Estimates, from a fitted model

Columns: ML-estimated Debye temperature [kelvin]; ML-estimated shear modulus [GPa]; ML-estimated modulus of elasticity [GPa]; ML-estimated highest phonon frequency [cm-1]
Lu7 Pd3 is 172 21 60 170
As12 B1 Ru4 is 380 78 192 490
Cu3 O12 Ta4 Tl1 is 379 71 180 840
Mg1 S2 Sn1 is 296 27 65 330
Sb2Cu is 238 32 85 190
Ba2NiO3 is 298 38 98 600
Ga1 In1 S1 is 237 23 57 310
Pd0.32Fe0.68 is 346 59 159 270
Rh7 Ta3 is 374 130 330 240
Au1 C1 Pt2 is 185 44 119 650
Fe4 Pr1 Si12 is 652 110 269 480
Ba1 Ge1 S2 is 224 18 46.1 330
Ga2 Pd1 Si1 is 324 48 131 330
Al1 Rh1 Se1 is 316 53 138 350
Mn2.66Rh5B1.27P0.73 is 346 80 222 490
CeP4 is 335 37 93 460